Machine-learning estimates, not calculations

{"compound": "Pm-3m FeNi3(111) on Pm-3m NdZn(111)", "method": "ML-r2SCAN+rVV10", "work of separation per unit area [J/m2]": 3.4}